These calculated values have been blurred a little, so none is exact

monoclinic Ga2O3, nearest-neighbour configuration of an extra H atom between lattice sites and one S atom in place of a host O atom | approximate HSE06 | Fermi-level-dependent binding energy at the conduction band's bottom 0.06 eV
4H-SiC in P63mc, S on the C sublattice and O substituting for C side by side | approximate HSE06 (remark: O_C–S_C(+4) may not be converged) | binding energy for O_C(+2) + S_C(+2) → O_C–S_C(+4) -1.67 eV